IrF3(10-11) [R-3c]/GeSe(100) [Pnma] interface | ML-r2SCAN+rVV10 with HSE06 band edges | hole barrier from IrF3 into GeSe: -0.59 eV
SiC(110) [F-43m]/RuAs2(001) [Pnnm] interface, lattice match 2 | ML-r2SCAN+rVV10 with HSE06 band edges | hole barrier from SiC into RuAs2: -0.93 eV
NaH(100) [Fm-3m]/LiRhO2(0001) [R-3m] interface | ML-r2SCAN+rVV10 with HSE06 band edges | hole barrier from NaH into LiRhO2: -0.13 eV
Zr3GeO8(101) [I-42m]/Rb2Se(110) [Fm-3m] interface | ML-r2SCAN+rVV10 with HSE06 band edges | hole barrier from Zr3GeO8 into Rb2Se: -2.12 eV
BiOCl(001) [P4/nmm]/Sc2Se3(001) [Fddd] interface | ML-r2SCAN+rVV10 with HSE06 band edges | hole barrier from BiOCl into Sc2Se3: -3.15 eV
RbTbS2(10-14) [R-3m]/SrS(100) [Fm-3m] interface, lattice match 2 | ML-r2SCAN+rVV10 with HSE06 band edges (remark: 4f levels left out) | hole barrier from RbTbS2 into SrS: 0.15 eV
Fd-3m Si(111) on P4/nmm BaZrN2(001) | ML-r2SCAN+rVV10 with HSE06 band edges | hole barrier from Si into BaZrN2: 0.00 eV
Pn-3m SiC2N4(100) on Fm-3m AgCl(100) | ML-r2SCAN+rVV10 with HSE06 band edges | hole barrier from SiC2N4 into AgCl: -0.93 eV
C(100) [Fd-3m]/NaRhO2(0001) [R-3m] interface | ML-r2SCAN+rVV10 with HSE06 band edges | hole barrier from C into NaRhO2: -0.84 eV
InSbS3(001) [Pnma]/RuGe(110) [P213] interface | ML-r2SCAN+rVV10 with HSE06 band edges | hole barrier from InSbS3 into RuGe: -1.38 eV
P21/m V2O5(001) on I-42m Cu2CdSiTe4(110) | ML-r2SCAN+rVV10 with HSE06 band edges | hole barrier from V2O5 into Cu2CdSiTe4: -2.37 eV
C(110) [Fd-3m]/Sr3Sn2O7(100) [Cmcm] interface | ML-r2SCAN+rVV10 with HSE06 band edges | hole barrier from C into Sr3Sn2O7: 1.06 eV
4H SiC(11-20) on Ia-3 Lu2O3(110) | ML-r2SCAN+rVV10 with HSE06 band edges | hole barrier from SiC into Lu2O3: 2.34 eV
KHoS2(10-14) [R-3m]/Si(110) [Fd-3m] interface, lattice match 2 | ML-r2SCAN+rVV10 with HSE06 band edges (remark: 4f levels left out) | hole barrier from KHoS2 into Si: -1.81 eV
Cs2S(100) [Pnma]/C(110) [Fd-3m] interface, lattice match 3 | ML-r2SCAN+rVV10 with HSE06 band edges | hole barrier from Cs2S into C: 1.57 eV
AgCl(100) [Fm-3m]/CdS(110) [F-43m] interface | ML-r2SCAN+rVV10 with HSE06 band edges | hole barrier from AgCl into CdS: 0.02 eV